# Estimates from a network trained on simulations (not first-principles results)

With ML-r2SCAN meta-GGA, we obtain for glassy 44.9SiO2-42.7TiO2-12.4Al2O3 (mol%) (remark: a learned potential made the glass) a ΔE_form of -3.0 eV atom⁻¹.
With an ML model of a dielectric-dependent hybrid + spin-orbit coupling, we obtain for the β-Al0.5In0.5GaO3–β-Al0.25In0.25Ga1.5O3 heterointerface on a (001) β-AlGaO3 substrate (remark: this method failed a lab check) a valence band discontinuity ΔE_v (positive if higher in β-Al0.5In0.5GaO3) of 0.2 eV.